Estimated by a model fitted to DFT

C migration by the interstitial mechanism in ZrO2 (P42/nmc) (tetragonal, charge +2) was studied in estimated r²SCAN, where its migration barrier equals 1.2 eV.